# Machine-learning estimates (not simulated directly)

Crystal, Symmetry, Method, Debye temperature θ_D [K]
HfMn6GaGe5, P6mm, ML-r2SCAN, 462
Ag2ZnSiTe3Se, Cm, ML-r²SCAN+rVV10, 183
Zn3IrPd2In3, P-62m, ML-r2SCAN, 230
SrCa2Sc4As2Se9, P-3m1, ML-r2SCAN, 290
TaRh2Ag4, P4/mmm, ML-r2SCAN, 270
CaScNi2Si2, P-3m1, ML-r2SCAN, 467
Ca5Sb3, P63/mcm, ML-r2SCAN, 287
Zr5Ni6Sn5, I-4m2, ML-r2SCAN, 385
TiTaMoIn, P4mm, ML-r2SCAN, 339
Ge5LaTe6, C2/m, ML-r²SCAN+rVV10, 213
Ti3Te4S2, P-1, ML-r²SCAN+rVV10, 219
Li3BS3 (lithium orthothioborate), C2/c, ML-r2SCAN, 370
TaNb3In, C2/m, ML-r2SCAN, 286
C16H10CuClN2S4, Pc, ML-r²SCAN+rVV10, 243
Y2Pd12P7, P-42m, ML-r2SCAN, 298
Co2AuIn, P4/mmm, ML-r2SCAN, 280
Er4Ti3O12, P-1, ML-r2SCAN, 472
RbZr2(PO4)3 (rubidium zirconium phosphate), R-3c, ML-r2SCAN, 524
Sr3GeS4, Pmm2, ML-r²SCAN+rVV10, 317
Sc2Co3CuAs4, P-4m2, ML-r2SCAN, 345
Ti4RhFe, Cmmm, ML-r2SCAN, 473
C17H15BrO, C2, ML-r²SCAN+rVV10, 259
Hf7Sc7PdPt12Rh7, P4/nmm, ML-r2SCAN, 298
GaSi3, P-3, ML-r2SCAN, 469